Estimated by a model fitted to DFT

* 3C-SiC (F-43m), B_Si-Be_Si pair: ML-estimated HSE06 binding energy (positive if they attract) (B_Si(-1) + Be_Si(-1) → B_Si–Be_Si(-2)) -0.21 eV